Estimates, from a fitted model

For each compound: ML-estimated band gap [eV]; ML-estimated shear modulus [GPa]
S0.9Se0.1Zn is 3.4 32.6
AsCaCsS$_{4}$ is 2.8 10.5
Yb$_{2.7}$Sm$_{0.3}$Al$_{5}$O$_{12}$ is 4.0 103
Ca$_{2}$RbIO$_{6}$ is 3.7 36.1
HfCs$_{2}$Se$_{3}$ is 2.1 9.6
P-3m1 Cs3Sb1.8Bi0.2Br9 is 2.5 7.3
Li$_{2}$SO$_{6}$H$_{4}$ is 7.5 14.0
SrAl$_{2}$S$_{4}$ is 5.0 25.2